Estimates from a network trained on simulations for known or invented materials:

amorphous Sb65La25Y10 oxide
functional: ML-HSE06
remark: a learned potential made the glass
predicted band gap Eg including band-tail states: 4.03 eV

amorphous Se75La19Y6 oxynitride with 9% N
functional: ML-HSE06
remark: a learned potential made the glass
predicted band gap Eg including band-tail states: 4.11 eV

amorphous Se81Ta19 oxide
functional: ML-r2SCAN
remark: a learned potential made the glass
predicted band gap Eg including band-tail states: 3.03 eV

amorphous S0.86Ge0.14
functional: ML-r2SCAN+D3
remark: a learned potential made the glass
predicted bandgap without tail states: 2.47 eV

amorphous Si0.57La0.43O1.78
functional: ML-HSE06
remark: a learned potential made the glass
predicted band gap Eg including band-tail states: 5.78 eV

amorphous As43Sb11Ge6Te29Se11
functional: ML-r2SCAN+D3
remark: a learned potential made the glass
predicted bandgap without tail states: 1.15 eV

amorphous Si0.56Sr0.28Ti0.1Zr0.06O1.72
functional: ML-HSE06
remark: a learned potential made the glass
predicted band gap Eg including band-tail states: 4.74 eV

amorphous Mg0.71Si0.23Al0.06O1.26
functional: ML-HSE06
remark: a learned potential made the glass
predicted band gap Eg including band-tail states: 4.91 eV

amorphous Se0.53Ga0.35Sb0.12
functional: ML-r2SCAN+D3
remark: a learned potential made the glass
predicted bandgap without tail states: 1.81 eV

amorphous S0.39As0.38Si0.16Ge0.07
functional: ML-HSE06
remark: a learned potential made the glass
predicted bandgap without tail states: 2.35 eV

amorphous Ge0.42Se0.38Si0.2
functional: ML-r2SCAN+D3
remark: a learned potential made the glass
predicted bandgap without tail states: 1.40 eV

amorphous Ta52La40Si8 oxide
functional: ML-HSE06
remark: a learned potential made the glass
predicted band gap Eg including band-tail states: 5.03 eV

amorphous Si0.41S0.41Ge0.12Al0.06
functional: ML-HSE06
remark: a learned potential made the glass
predicted bandgap without tail states: 2.30 eV

amorphous Sb12Ge12Ga5Se71
functional: ML-r2SCAN+D3
remark: a learned potential made the glass
predicted bandgap without tail states: 1.51 eV

amorphous Te0.57As0.43
functional: ML-r2SCAN+D3
remark: a learned potential made the glass
predicted bandgap without tail states: 0.98 eV

amorphous S0.49As0.28Se0.13Ga0.1
functional: ML-HSE06
remark: a learned potential made the glass
predicted bandgap without tail states: 2.31 eV

amorphous Se0.35Ge0.32Sb0.19Ga0.14
functional: ML-r2SCAN+D3
remark: a learned potential made the glass
predicted bandgap without tail states: 1.28 eV

amorphous silicon titanium oxynitride (Ti/(Si+Ti) = 0.37, N/(N+O) = 0.05)
functional: ML-r2SCAN
remark: a learned potential made the glass
predicted band gap Eg including band-tail states: 2.78 eV

amorphous Si37Y29Sc24Ti10 oxynitride with 34% N
functional: ML-r2SCAN
remark: a learned potential made the glass
predicted band gap Eg including band-tail states: 2.57 eV

amorphous Al0.67Y0.17Si0.1Ti0.06O1.58
functional: ML-r2SCAN
remark: a learned potential made the glass
predicted band gap Eg including band-tail states: 3.46 eV

amorphous silicon magnesium yttrium oxynitride (Mg/(Si+Mg+Y) = 0.33, Y/(Si+Mg+Y) = 0.3, N/(N+O) = 0.07)
functional: ML-r2SCAN
remark: a learned potential made the glass
predicted band gap Eg including band-tail states: 3.84 eV

amorphous Se0.56Sb0.44
functional: ML-HSE06
remark: a learned potential made the glass
predicted bandgap without tail states: 1.72 eV

amorphous silicon strontium lanthanum oxynitride (Sr/(Si+Sr+La) = 0.13, La/(Si+Sr+La) = 0.08, N/(N+O) = 0.27)
functional: ML-HSE06
remark: a learned potential made the glass
predicted band gap Eg including band-tail states: 4.51 eV

amorphous Al0.45Si0.34Ti0.21O1.78
functional: ML-HSE06
remark: a learned potential made the glass
predicted band gap Eg including band-tail states: 4.44 eV

amorphous Al58As24La11Ta7 oxide
functional: ML-HSE06
remark: a learned potential made the glass
predicted band gap Eg including band-tail states: 5.12 eV

amorphous strontium silicon oxynitride (Si/(Sr+Si) = 0.33, N/(N+O) = 0.34)
functional: ML-r2SCAN
remark: a learned potential made the glass
predicted band gap Eg including band-tail states: 2.19 eV

amorphous S0.63Sb0.26Si0.11
functional: ML-r2SCAN+D3
remark: a learned potential made the glass
predicted bandgap without tail states: 2.12 eV

non-crystalline Ge<sub>23</sub>Sc<sub>10.4</sub>Mg<sub>2.5</sub>O<sub>64.1</sub>
functional: ML-HSE06
remark: a learned potential made the glass
predicted band gap Eg including band-tail states: 4.78 eV

amorphous Si0.67Mg0.22Y0.11O1.72
functional: ML-HSE06
remark: a learned potential made the glass
predicted band gap Eg including band-tail states: 5.69 eV

amorphous Si0.68La0.27Ti0.05O1.86
functional: ML-r2SCAN
remark: a learned potential made the glass
predicted band gap Eg including band-tail states: 3.86 eV

amorphous Ge0.46Te0.31As0.12Si0.11
functional: ML-HSE06
remark: a learned potential made the glass
predicted bandgap without tail states: 1.38 eV

amorphous S0.64As0.32Si0.04
functional: ML-r2SCAN+D3
remark: a learned potential made the glass
predicted bandgap without tail states: 2.22 eV